Machine-learning estimates, not calculations

Crystal  Symmetry  Case  Theory  Remark  Result
molybdenite (moly disulfide)  P63/mmc  defect pair of In at the Mo position and Be at the Mo position (InMo–BeMo)  ML-HSE  shallow levels aren't counted  transition level above valence band (-2/-3) 1 eV
monoclinic hafnium(IV) oxide  -  defect pair of Sr at the Hf position and Na at the Hf position (SrHf–NaHf)  ML-estimated HSE  -  binding energy (positive if they attract) (Na_Hf(-1) + Sr_Hf(0) → Na_Hf–Sr_Hf(-1)) 1.51 eV
alpha-aluminum(III) oxide  R-3c  defect pair of the Ni interstitial and the Ni interstitial (Ni_i–Ni_i)  surrogate HSE  -  binding energy (positive if they attract) (Fermi level at the valence band's top) -3.09 eV
aluminium arsenide (AlAs)  -  Zr_i diffusion, 2+ charge state  ML-HSE  -  migration barrier 1.89 eV
c-boron nitride  -  defect pair of the H interstitial and Ga at the N position (H_i–Ga_N)  surrogate HSE  shallow levels aren't counted  transition level above valence band (0/-1) 3.5 eV
germanium (Ge)  -  defect pair of a substitutional N dopant and a substitutional Bi dopant (NGe–BiGe)  ML-HSE  -  binding energy (positive if they attract) (Bi_Ge(+1) + N_Ge(-1) → Bi_Ge–N_Ge(0)) 1.32 eV
beta-gallium sesquioxide  C2/m  defect pair of the Cu interstitial and an O-on-Ga antisite defect (Cu_i–O_Ga)  ML-predicted HSE  -  binding energy (positive if they attract) (Fermi level at mid-gap) 1.4 eV
monoclinic ordered Hf0.5Zr0.5O2  Pc  defect pair of a Zr vacancy and B at the Zr position (VZr–BZr), ordered alloy phase  estimated HSE  shallow levels aren't counted  transition level above valence band (0/-1) 1.29 eV
bixbyite diindium trioxide  Ia-3  V_O-mediated As_O diffusion, 1+ charge state  estimated r²SCAN  -  migration barrier 2.36 eV
gallium monoarsenide (GaAs)  -  defect pair of P at the Ga position and Lu at the Ga position (PGa–LuGa)  ML-predicted HSE  -  binding energy (positive if they attract) (Lu_Ga(0) + P_Ga(+2) → Lu_Ga–P_Ga(+2)) 0.14 eV
wurtzite ZnO  P63mc  Si on Zn's site next to interstitial N  estimated HSE  -  binding energy (positive if they attract) (Si_Zn(+2) + N_i(-1) → Si_Zn–N_i(+1)) 1.78 eV
cubic calcium difluoride (CaF2)  Fm-3m  defect pair of C at the F position and C at the F position (CF–CF)  estimated HSE  -  binding energy (positive if they attract) (C_F(+2) + C_F(+2) → C_F–C_F(+4)) 5.04 eV